Values estimated by a neural network for materials that may not exist.

Rb2SnAs2S6 (Pnma)
functional: ML-r2SCAN+rVV10
effective mass of a hole (m*h): 2.02 m₀